* Ac3AuSiS7 (P63): ML-r2SCAN+rVV10, without spin-orbit coupling, averaged at 300 K, over all directions average effective mass of holes 1.6 m_0
* triclinic La2W2O9 (P-1), Nb_W defect: ML-HSE06 (remark: further charges may be stable) (0/−) CTL above the VBM 0.9 eV
* GaSb/Hg0.1875Cd0.8125S on InP(110): ML-HSE06 + SOC (remark: this method failed a lab check) VBO (GaSb − Hg0.1875Cd0.8125S) 2.0 eV
* trigonal EuGeBiB2O8 (P31), B_Ge defect: ML-HSE06 (remark: further charges may be stable) (+/0) CTL above the VBM 0.3 eV
* cubic LiInAl4S8 (F-43m): ML-r2SCAN+rVV10 shear modulus G 38 GPa
* interface of SrSnO3 with La0.5Bi0.5Al0.25Sc0.75O3, pseudomorphic on Ba0.5Sr0.5Zr0.75Hf0.25O3(001): an ML model of a dielectric-dependent hybrid + SOC (remark: this method failed a lab check) VBO (SrSnO3 − La0.5Bi0.5Al0.25Sc0.75O3) -1.1 eV
* a-SiO2/a-HfO2 (oxide layer: 50% W + 50% Mg, 3.6×10¹⁴ cations/cm²): ML-r2SCAN (remark: a learned potential made the glass; this method failed a lab check; the HfO2 is largely crystalline) ΔVth -0.21 V
* orthorhombic Ba3In2Y (Pnma): ML-r2SCAN ωp 1.2 eV
* tetragonal La2MgAu4Sn3 (P-4m2), (101) slab: ML-r2SCAN work function 3.4 eV
* monoclinic HfZr2Se4 (C2/m), Hf_Se–Se_Hf double antisite, charge: 0: ML-r2SCAN+rVV10 formation energy of a close antisite pair 6.1 eV
* orthorhombic PbMgF4 (Cmc21), (110) slab: ML-r2SCAN E_vac − E_VBM 7.5 eV
* VTe2/single-layer α-In2Se3 (octahedral In down) junction: ML-r2SCAN+rVV10 with HSE06 band edges (remark: this method failed a lab check) electron barrier height -0.2 eV